Surrogate-model predictions

Calculations on Pnnm CrB4(001) on P63/mmc Ti2GaC(0001) with estimated r2SCAN+rVV10 yield an interface separation energy of 5.25 J/m2.
With estimated r2SCAN+rVV10, we obtain for TiGe2(111) grown on ZrCl2(0001) (remark: this method failed a lab check: work of separation) an interface separation energy of 0.27 J/m2.
Calculations on Pm-3m ThRh3(100) on P63/mmc InSe(0001) with estimated r2SCAN+rVV10 (remark: this method failed a lab check: work of separation) yield an interface separation energy of 2 J/m2.
With estimated r2SCAN+rVV10, we obtain for SrRuO3(010) grown on cubic ZnS(110) (remark: this method failed a lab check: work of separation) an interface separation energy of 0.62 J/m2.
With estimated r2SCAN+rVV10, we obtain for P-3m1 HfS2(0001) on P4/nmm SnO(001) an interface separation energy of 0.25 J/m2.
With estimated r2SCAN+rVV10, we obtain for TiH2(101) grown on Ca3Ti2O7(100) (remark: this method failed a lab check: work of separation) an interface separation energy of 1.15 J/m2.
With estimated r2SCAN+rVV10, we obtain for AgScSe2(10-12) grown on ZnO2H2(001) an interface separation energy of 1.12 J/m2.
With estimated r2SCAN+rVV10, we obtain for ZnGeO3(0001) grown on CsS(010) an interface separation energy of 0.78 J/m2.
With estimated r2SCAN+rVV10, we obtain for Ag(111) grown on Nb(110) an interface separation energy of 2.92 J/m2.
Calculations on BiSe2(10-1) grown on Bi2O2Te(101) with estimated r2SCAN+rVV10 yield an interface separation energy of 0.69 J/m2.
With estimated r2SCAN+rVV10, we obtain for Mn2Au(103) grown on Au(100) an interface separation energy of 2.73 J/m2.
Calculations on ThP(100) grown on SnO(001) with estimated r2SCAN+rVV10 (remark: this method failed a lab check: work of separation) yield an interface separation energy of 0.67 J/m2.